Surrogate-model predictions for real and hypothetical materials (not first-principles results)

With ML-r2SCAN on a learned potential's paths, we obtain for Ni vacancy diffusion in γ′-GaNi3 (path: the easiest) an activation energy for migration of 1.1 eV. With ML-r2SCAN+rVV10 on a learned potential's paths, we obtain for La vacancy diffusion in monoclinic LaAs2 [#14] (ion charge: 3, path: the easiest) an activation energy for migration of 1.7 eV.